Rough figures, taken from calculations and perturbed at random.

As for interstitial hydrogen neighboring sulfur substituting for oxygen in monoclinic gallium oxide, the E_bind (neutral pair from neutral constituents, positive = bound) with approximate DFT-HSE06 comes out at about -0.2 eV.
Approximate HSE06 + spin-orbit coupling conduction-band offset (GaAs minus In0.375Al0.625P) for an InAlP (In content 37.5%)/GaAs heterostructure (substrate: GaAs(001)): -0.22 eV.
The approximate DFT-HSE06 result for the migration energy in the (0 0 1) plane of O migration by the vacancy mechanism in SiC (P63mc, 4H, on C's site, paired with a vacancy of C, charge +2) is 4.08 eV.
The predicted site energy when replacing a host atom in the third silicon atomic layer, with the main interface site taken as zero for Pb substituting for Ge or Si at the Si0.75Ge0.25/Si(001) heterointerface (1.69×10¹⁴ per cm²) (remark: the alloy is an ordered stand-in), using approximate DFT-r2SCAN, is 0.02 eV.
System: vacancy-mediated molybdenum diffusion on the ruthenium sublattice in ruthenium; functional: approximate DFT-r2SCAN; single-vacancy formation energy: about 2.51 eV.
For the Ag(Hg) alloy at 650 K, the strongest segregation energy at the approximate DFT-r2SCAN level of theory is about -0.17 eV.
Next is HfSe2 on SnS (remark: this method failed a lab check: barrier for holes), where approximate r2SCAN+rVV10 with HSE06 band edges puts the valence-band offset (SnS minus HfSe2) at about 0.79 eV.
Approximate DFT-HSE06 E_bind (neutral pair from neutral constituents, positive = bound) for a vacancy of Ti next to interstitial H in tetragonal SrTiO3 (I4/mcm) (remark: sensitive to the host's soft mode; the perfect host can distort, which the reference lacks; the host may rearrange around v_Ti–H_i(0); the host may rearrange around v_Ti(0); v_Ti can rearrange into a lower defect): 3.1 eV.
